Surrogate-model predictions for materials that may not exist (not first-principles results):

ML-r²SCAN run on sulfospurrite (Ca5Si2O8(SO4)) finished: AU = 0.254
ML-HSE06 run on rhombohedral Sr3Ag4MoO12 (R3) finished: refr. index = 2.58
ML-optB86b-vdW run on monoclinic Zn2PdBr6 (C2/m) finished: estimated smallest direct band-gap energy Eg,dir = 1.14 eV
ML-r²SCAN run on tetragonal CrFeCu2 (P4mm) finished: Fermi-surface rms average of vF = 3.98 ×10⁵ m/s